Estimates, from a fitted model

Table. ML-estimated atomic volume Ω [Å^3].
DySc2Ni9 (R-3m) | 13.38
Ba2LuReO6 | 14.34
MgCd2Hg4Te9S6 | 28.0
NiRh2 (Fd-3m) | 12.99
ZnV3P2F8O6 | 12.14
Ti4S3O4 | 14.12
TmSeF | 20.6
AsC3S2NOF6 | 15.36
Y0.04Tb0.96NiGe (Pnma) | 17.93
Lu3Se4ClO12 | 16.20
Ni3Rh | 11.71
Cs6Ho21Pt34Cl | 21.2
PtCl4O12 (P21/c) | 14.92
MnP2F12 | 13.92
Ru5Si3 | 13.05
CsSc9Ir4O24 | 11.81